Surrogate-model predictions

## Mo3Te4 (10-11) (R-3) on top of GeAsSe (001) (Pnna)
ML-predicted r2SCAN+rVV10 results
remark: this method failed a lab check: work of separation
work per unit area to separate the interface into two free surfaces: 0.3 J m⁻²

## La (111) on a Zr-terminated ZrB2 (0001) substrate
ML-predicted r2SCAN+rVV10 results
remark: this method has passed no lab check, and failed one on pairs that react
reversible work per unit area to separate the interface into two free surfaces: 2.7 J m⁻²

## VN (100) (Fm-3m) on top of WP2 (111) (Cmc21)
ML-predicted r2SCAN+rVV10 results
work per unit area to separate the interface into two free surfaces: 1.8 J m⁻²

## V3S (110) (I-42m) on top of InBi (001) (P4/nmm)
ML-predicted r2SCAN+rVV10 results
work per unit area to separate the interface into two free surfaces: 1.2 J m⁻²